Properties predicted by machine learning for materials that may not exist:

compound	space group	system	method	remark	result
Zn2SnS4	Imma	Zn diffusion via vacancies, ion charge: 2, path: the easiest	ML-HSE06 on a learned potential's paths	-	E_m 0.66 eV
NaCa2LaF8	I4/mmm	at 300 K	ML-r²SCAN	-	lattice thermal conductivity without isotope scattering 3.3 W m⁻¹ K⁻¹
amorphous Si70Y30 oxynitride with 18% N	-	-	ML-r²SCAN	a learned potential made the glass	formation energy -2.80 eV atom⁻¹
Al0.75Ga0.25As0.8125P0.1875/gallium arsenide heterojunction, coherently strained to (001)-oriented In0.125Ga0.875As	-	-	ML-HSE06 + spin-orbit coupling	this method failed a lab check	barrier height for electrons going from Al0.75Ga0.25As0.8125P0.1875 to GaAs -0.18 eV
HK2CuGe4	Pnma	-	ML-HSE06	-	estimated band-gap energy 1.43 eV
Na3H2I	Immm	-	ML-r2SCAN+rVV10	-	lattice contribution to the thermal conductivity at 300 K (directional average, single isotope per element, r2SCAN + BTE) 1.67 W m⁻¹ K⁻¹
Ba3Sn4O6	P21/m	-	ML-r2SCAN+rVV10	-	estimated band-gap energy 0.00 eV
Ba2CdSn7Sb4Te2	I-42d	-	ML-r2SCAN+rVV10	-	average linear thermal expansion coefficient at 300 K 11.8 10⁻⁶/K
PdAuGa4	P4/mmm	(110) surface	ML-r²SCAN	-	workfunction 4.52 eV
P21/c TaON(100) on P4/mbm Hf3Si2(100), fit 2	-	-	ML-r2SCAN+rVV10	this method failed a lab check	work of separation per unit area 2.76 J/m²
amorphous ZnO-MgO-SnO2 (molar ratio 64:28:8)	-	-	ML-r2SCAN+rVV10	a learned potential made the glass	formation energy -1.91 eV atom⁻¹
Lu2Ti2Sn	P4/mbm	(211) surface	ML-r²SCAN	-	surface energy per unit area 1.34 J/m²
ZrCo2Cd	Fm-3m	(111) surface	ML-r²SCAN	-	workfunction 3.98 eV
Gd2NH	R-3m	-	ML-r²SCAN	-	E_form -1.12 eV atom⁻¹
amorphous B2O3-HfO2-Nb2O5 (molar ratio 56.8:30.5:12.7)	-	-	ML-r2SCAN+rVV10	a learned potential made the glass	ρ 3.84 g/cm3
Ti2Pd3/SiGe(100) Schottky contact	-	-	ML-r²SCAN	-	interface energy per unit area 0.12 J/m²